Neural-network predictions for known or invented materials:

We ran ML-HSE06 on the (0001) surface plane of rhombohedral silver cobalt oxide (AgCoO$_{2}$) [R-3m] (from the bulk band edges) and found that its IP is 4.86 eV.

When orthorhombic Bi₂ZnB₂O₇ [Pba2] is calculated with ML-HSE06, the ε$_{∞}$ is 4.11.

We ran ML-r2SCAN+rVV10 on (B$_{2}$O$_{3}$)$_{0.576}$(ZrO$_{2}$)$_{0.305}$(Al$_{2}$O$_{3}$)$_{0.119}$ glass (remark: a learned potential made the glass) and found that its ρ is 2.83 g/cc.

We ran ML-HSEsol on triclinic AlZnCd$_{2}$Si$_{2}$P$_{5}$Se [P1] and found that its ε$_{s}$ is 10.4.

We ran ML-r2SCAN+rVV10 on In5Se5Br [Pbcn] and found that its CBM effective mass is 0.36 m₀.

We ran ML-r²SCAN on monoclinic CuGe$_{13}$Si$_{17}$P [Pm] and found that its formation energy from the elements is 0.04 eV atom⁻¹.

We ran ML-r²SCAN on tetragonal TaAg$_{2}$LiO$_{4}$ (0 0 1) [P-42m] and found that its IP is 4.99 eV.

We ran ML-HSE06 on a $\mathrm{O_{i}}$ center in rhombohedral scandium chromate (Sc$_{2}$Cr$_{3}$O$_{12}$) [R-3] (remark: further charges may be stable) and found that its transition level ε(0/+) measured from the VBM is 1.56 eV.

We ran ML-r²SCAN on orthorhombic In$_{3}$Cu$_{3}$SbPd$_{8}$ [Pmmn] and found that its room-temperature resistivity is 10.6 μΩ cm.

When a $\mathrm{Be_{i}}$ center in triclinic Be$_{10}$Mg$_{5}$Se$_{12}$S$_{3}$ [P-1] (in the growth limit that most favours this defect) is calculated with ML-r2SCAN with HSE06 band edges (remark: further charges may be stable), the E$_{form}$ (E$_{F}$ at midgap) is 2.04 eV.

When orthorhombic CdTl$_{7}$Br$_{4}$Cl$_{5}$ [Immm] is calculated with ML-r2SCAN+rVV10, the estimated band-gap energy is 2.60 eV.

When orthorhombic Sr$_{5}$GeTe$_{3}$ [Cmcm] is calculated with ML-r2SCAN+rVV10, the CBM effective mass is 0.41 m₀.

When a $\mathrm{F_{O}}$ center in trigonal Nb$_{2}$Mg$_{4}$O$_{9}$ [P-3c1] is calculated with ML-r2SCAN with HSE06 band edges (remark: further charges may be stable), the transition level ε(0/+) measured from the VBM is 4.31 eV.

When the NaSbO$_{3}$–NaTa$_{x}$Sb$_{1-x}$O$_{3}$ (x = 0.5) heterointerface on a (001) LSAT substrate is calculated with an ML model of a dielectric-dependent hybrid + spin-orbit coupling (remark: this method failed a lab check), the band offset VBM(first layer) − VBM(second layer) is -0.10 eV.

When RuGe(100) (P2$_{1}$3)/TaON(11-1) (P2$_{1}$/c) is calculated with ML-r2SCAN+rVV10 (remark: this method failed a lab check), the ideal work of separation (W$_{sep}$) is 1.63 J/m2.

We ran ML-r²SCAN on sodium in aluminum at 750 K and found that its grain-boundary segregation free energy ΔG$_{seg}$ is -0.77 eV.

We ran ML-r2SCAN+rVV10 on TaN(10-11) (P-6m2)/As$_{2}$S$_{3}$(010) (P2$_{1}$/c) (remark: this method failed a lab check) and found that its ideal work of separation (W$_{sep}$) is 3.25 J/m2.

When amorphous Si69In21Ga10 oxide is calculated with ML-r2SCAN+rVV10 (remark: a learned potential made the glass), the E is 69 GPa.

We ran ML-HSE06 on Ba6Sb2PSe [P21/c] and found that its estimated band-gap energy is 0.00 eV.

When Tb8Al7Ni7GePt [P21/m] is calculated with ML-r²SCAN, the G-modulus is 42.4 GPa.

When Co$_{33}$W$_{21}$N$_{46}$ glass is calculated with ML-r²SCAN (remark: a learned potential made the glass; the modulus is about 15% above a fully relaxed glass's), the E is 140 GPa.

We ran ML-HSE06 on CaMnHf2Se6 [C2/c] and found that its formation energy from the elements is -1.54 eV atom⁻¹.

When monolayer phosphorene on Ti3C2Cl2 is calculated with ML-r2SCAN+rVV10 with HSE06 band edges (remark: this method failed a lab check), the Schottky barrier Φ$_{n}$ is 0.72 eV.

When SrZr0.5Ti0.5O3/LaScO3 on Ba0.5Ca0.5ZrO3(001) is calculated with an ML model of a dielectric-dependent hybrid + spin-orbit coupling (remark: this method failed a lab check), the band offset CBM(second layer) − CBM(first layer) is 1.71 eV.

We ran ML-r²SCAN on Hf4ThN4 [I4/m] and found that its ħω_p is 4.06 eV.

We ran ML-r²SCAN on a pair of K_Li and Li_K antisite defects in hexagonal Sn$_{2}$LiKTe$_{3}$ [P6$_{3}$/mmc] (charge: 0) and found that its site-exchange energy for two neighboring atoms is 1.12 eV.

We ran ML-r2SCAN+rVV10 on Sc$_{5}$Si$_{3}$(0001) (P6$_{3}$/mcm)/Ni$_{2}$Si(001) (Pnma) (remark: this method failed a lab check) and found that its ideal work of separation (W$_{sep}$) is 3.65 J/m2.

When orthorhombic Lu$_{2}$Se$_{2}$S (1 0 0) [Fddd] is calculated with ML-r2SCAN+rVV10, the surface energy per unit area is 0.65 J/m2.

When orthorhombic TaCuLiO$_{4}$ [Pnma] (temperature: 300) is calculated with ML-r²SCAN, the r2SCAN-BTE orientationally averaged lattice thermal conductivity at 300 K in the isotopically pure limit is 3.5 W/m-K.

We ran ML-r²SCAN on cubic AlTc$_{2}$Ti$_{3}$ [Fd-3m] and found that its ħω_p is 2.48 eV.

When Ni(001) on a ZnGa$_{2}$O$_{4}$(001) substrate is calculated with ML-r2SCAN+rVV10 with HSE06 band edges, the Schottky barrier Φ$_{n}$ is 1.12 eV.

When the Zn$_{x}$Cd$_{1-x}$Se (x = 0.3125)–GaAs$_{1-x}$P$_{x}$ (x = 0.9375) heterointerface on a (001) GaAs substrate is calculated with ML-HSE06 + spin-orbit coupling (remark: this method failed a lab check), the band offset CBM(second layer) − CBM(first layer) is 0.53 eV.